crystal  symmetry  functional  remark  result
Mo2SeS3  P2_1, no. 4  ML-r2SCAN and HSE06  -  electronic permittivity 11
Fm-3m Al(100) on Pm-3m SrHg(100)  -  ML-r2SCAN+rVV10  this method failed a lab check  work of separation 1.6 J/m²